Surrogate-model predictions

- film of Pd20Te7 (11-20) [R-3] on Hf3Si2 (100) [P4/mbm]: surrogate r2SCAN+rVV10 work of separation 4.15 J/m²
- Fm-3m TiN(100) on P4/nmm NdOBr(001): surrogate r2SCAN+rVV10 (remark: this method failed a lab check: work of separation) work of separation 0.46 J/m²
- film of Au (111) [Fm-3m] on Zr (10-11) [P63/mmc]: surrogate r2SCAN+rVV10 work of separation 3.74 J/m²
- film of Li (110) [Im-3m] on CsPbF3 (100) [Pm-3m]: surrogate r2SCAN+rVV10 (remark: this method failed a lab check: work of separation) work of separation 0.92 J/m²
- film of Au (111) [Fm-3m] on CaPtO3 (110) [Cmcm]: surrogate r2SCAN+rVV10 (remark: this method failed a lab check: work of separation) work of separation 1.73 J/m²
- Pnma Co2Si(100) on I4/mcm Fe2B(001): surrogate r2SCAN+rVV10 work of separation 4.86 J/m²
- film of GeAsSe (001) [Pnna] on InF3 (10-14) [R-3c]: surrogate r2SCAN+rVV10 work of separation 0.37 J/m²
- film of Ho (0001) [P63/mmc] on TiGa3 (101) [I4/mmm]: surrogate r2SCAN+rVV10 work of separation 3.18 J/m²
- film of Cs2PtC2 (10-10) [P-3m1] on ZnCr2O4 (111) [Fd-3m]: surrogate r2SCAN+rVV10 work of separation 0.82 J/m²
- film of Hf (0001) [P63/mmc] on VRh3 (100) [Pm-3m]: surrogate r2SCAN+rVV10 work of separation 5.71 J/m²
- film of FeAl6 (111) [Cmcm] on Cr2AlC (0001) [P63/mmc]: surrogate r2SCAN+rVV10 work of separation 4.44 J/m²
- film of YPt3 (100) [Pm-3m] on SrTiO3 (100) [Pm-3m]: surrogate r2SCAN+rVV10 (remark: this method failed a lab check: work of separation) work of separation 2.81 J/m²
- film of RbF (100) [Fm-3m] on BaHBr (001) [P4/nmm]: surrogate r2SCAN+rVV10 work of separation 0.2 J/m²
- Pm-3m CoAl(110) on P6/mmm TaB2(10-11): surrogate r2SCAN+rVV10 work of separation 3.33 J/m²
- film of TbMg (110) [Pm-3m] on PtSe2 (0001) [P-3m1]: surrogate r2SCAN+rVV10 work of separation 1.99 J/m²
- I4/mmm NbGa3(101) on Fm-3m Pd(111): surrogate r2SCAN+rVV10 work of separation 4 J/m²
- Fm-3m Rh2P(111) on Pmn21 Ag3AsS4(010): surrogate r2SCAN+rVV10 (remark: this method failed a lab check: work of separation) work of separation 1.36 J/m²
- film of ThRh3 (111) [Pm-3m] on YOF (0001) [R-3m]: surrogate r2SCAN+rVV10 (remark: this method failed a lab check: work of separation) work of separation 0.67 J/m²
- film of Ge2ON2 (110) [Cmc21] on As2Te3 (001) [C2/m]: surrogate r2SCAN+rVV10 work of separation 0.65 J/m²
- film of Ti3AlC2 (0001) [P63/mmc] on TlSbTe2 (0001) [R-3m]: surrogate r2SCAN+rVV10 (remark: this method failed a lab check: work of separation) work of separation 1.76 J/m²
- film of SrPd5 (11-21) [P6/mmm] on RhF3 (01-12) [R-3c]: surrogate r2SCAN+rVV10 (remark: this method failed a lab check: work of separation) work of separation 2.12 J/m²
- P63/mmc Dy(0001) on Cmcm ZrSi(010): surrogate r2SCAN+rVV10 work of separation 2.78 J/m²
- I4/mmm VNi3(001) on I4/m Nb5Se4(110): surrogate r2SCAN+rVV10 work of separation 2.57 J/m²
- film of PaIr3 (110) [Pm-3m] on Rh (111) [Fm-3m]: surrogate r2SCAN+rVV10 work of separation 4.6 J/m²
- film of YIr2 (100) [Fd-3m] on PtGe2 (110) [Pnnm]: surrogate r2SCAN+rVV10 work of separation 3.12 J/m²
- film of Bi2Ir2O7 (110) [Fd-3m] on Bi2Ru2O7 (110) [Fd-3m]: surrogate r2SCAN+rVV10 work of separation 3.08 J/m²
- film of Nb2GaC (0001) [P63/mmc] on LaRu2 (111) [Fd-3m]: surrogate r2SCAN+rVV10 work of separation 3.21 J/m²
- Fm-3m Ni(100) on Pm-3m NbRh3(110): surrogate r2SCAN+rVV10 work of separation 4.23 J/m²
- film of CoSi (111) [P213] on NdMg2 (111) [Fd-3m]: surrogate r2SCAN+rVV10 work of separation 3.59 J/m²
- film of Lu (0001) [P63/mmc] on YAg (100) [Pm-3m]: surrogate r2SCAN+rVV10 work of separation 2.49 J/m²
- film of SrS (100) [Fm-3m] on BaS3 (100) [P-421m]: surrogate r2SCAN+rVV10 work of separation 0.44 J/m²
- Pnma NiGe(001) on Pnma BaCO3(101): surrogate r2SCAN+rVV10 (remark: this method failed a lab check: work of separation) work of separation 0.51 J/m²